# Approximate values from a learned model for real and hypothetical materials (not calculations)

SiO$_2$/HfO$_2$ (amorphous, oxide dipole layer with Mo/Ac = 75/25) by ML-r2SCAN meta-GGA (remark: a learned potential made the glass; this method failed a lab check; the HfO2 is largely crystalline) => ΔV$_{th}$ -0.391 V
Sc2InAl (space group Pmmm) by ML-r2SCAN meta-GGA => E$_{form}$ -0.50 eV per atom
SnMn$_2$F$_6$ (space group #162) by ML-r2SCAN meta-GGA => rigidity modulus 20.4 GPa
CaMgBe$_4$P$_4$ (space group #8) by ML-r2SCAN meta-GGA => static dielectric constant 17.0
orthorhombic PbZrO$_3$ (100)/rhombohedral SrCN$_2$ (01$\bar{1}$2) by ML-r²SCAN+rVV10 with HSE06 band edges => valence-band offset (PbZrO$_3$ minus SrCN$_2$) 0.14 eV
YS2 (space group Fd-3m), (110) surface by ML-r2SCAN meta-GGA => surface energy σ 0.37 J/m²
glassy GeSiAsSe (atomic ratio Ge:Si:As:Se = 5:10:37:48) by ML-r²SCAN+D3 (remark: a learned potential made the glass) => estimated E$_{gap}$ (excl. tail states) 1.73 eV
Ru$_2$Si/AlN (10$\bar{1}$0) by ML-r2SCAN meta-GGA => interface energy E$_{int}$ 2.35 J/m²